LaAgAuPt [F-43m]; ML-DFT-r2SCAN; interband ε2 (2 eV): 10.0
V4Cr5Pd [P4/mmm]; ML-DFT-r2SCAN; interband ε2 (2 eV): 24.2
MgCd3Ag3As8Au9 [P2_1]; ML-DFT-r2SCAN; interband ε2 (2 eV): 16.7
CrMnPt2 [Pmmm]; ML-DFT-r2SCAN; interband ε2 (2 eV): 34.3
Zn8Cr3In4As9 [P-1]; ML-DFT-r2SCAN; interband ε2 (2 eV): 19.9
Sn6Ga3Al2 [R-3m]; ML-DFT-r2SCAN; interband ε2 (2 eV): 24.0
Cr3PdPt2In2Ga [Amm2]; ML-DFT-r2SCAN; interband ε2 (2 eV): 18.7
Au3GaGe2 [I4/mmm]; ML-DFT-r2SCAN; interband ε2 (2 eV): 23.2
HfAuPd2 [Pmc21]; ML-DFT-r2SCAN; interband ε2 (2 eV): 17.7
Rh2ZnAl [Fm-3m]; ML-DFT-r2SCAN; interband ε2 (2 eV): 15.6
AlTi3V2N3 [P4/mmm]; ML-DFT-r2SCAN; interband ε2 (2 eV): 21.0
Pa2MnNi4Ru9Pt2 [P-3m1]; ML-DFT-r2SCAN; interband ε2 (2 eV): 33.9
BaZnInSn2 [I-4m2]; ML-DFT-r2SCAN; interband ε2 (2 eV): 27.0
Ti2TaIn [Fm-3m]; ML-DFT-r2SCAN; interband ε2 (2 eV): 20.6
ZrMoAl [C2/c]; ML-DFT-r2SCAN; interband ε2 (2 eV): 25.3
CuNiMn2S4 [I-42m]; ML-DFT-r2SCAN; interband ε2 (2 eV): 4.05
Nb6AlCu3W2Au4 [C222]; ML-DFT-r2SCAN; interband ε2 (2 eV): 29.2
AgGe2 [P4/nmm]; ML-DFT-r2SCAN; interband ε2 (2 eV): 23.5
Mg3AgGe2 [P4/mmm]; ML-DFT-r2SCAN; interband ε2 (2 eV): 6.8
Pd4VMg5 [P4/mmm]; ML-DFT-r2SCAN; interband ε2 (2 eV): 16.3
Hf4YMo [C2/m]; ML-DFT-r2SCAN; interband ε2 (2 eV): 18.5
Sn5Ir2Cu4 [C2/m]; ML-DFT-r2SCAN; interband ε2 (2 eV): 20.1
TiPdAuGa [F-43m]; ML-DFT-r2SCAN; interband ε2 (2 eV): 13.5
LaSc3Ti4N8 [P4/mmm]; ML-DFT-r2SCAN; interband ε2 (2 eV): 3.03
Ca2Zn7Ni2PdRh [P6_3/mmc]; ML-DFT-r2SCAN; interband ε2 (2 eV): 14.3
Mg3Ga2Zn3 [Cmcm]; ML-DFT-r2SCAN; interband ε2 (2 eV): 34.5
Rh5Cu3Be8 [Pm-3m]; ML-DFT-r2SCAN; interband ε2 (2 eV): 16.7
YbPtIn4 [Cmcm]; ML-DFT-r2SCAN; interband ε2 (2 eV): 25.4
Zr9Co3Si2O6 [P4/mbm]; ML-DFT-r2SCAN; interband ε2 (2 eV): 18.0
Pd4Cu3Al2 [P-3m1]; ML-DFT-r2SCAN; interband ε2 (2 eV): 11.8
La2YAu3 [Cmmm]; ML-DFT-r2SCAN; interband ε2 (2 eV): 12.8
SrMg6Zn3 [C2/m]; ML-DFT-r2SCAN; interband ε2 (2 eV): 17.8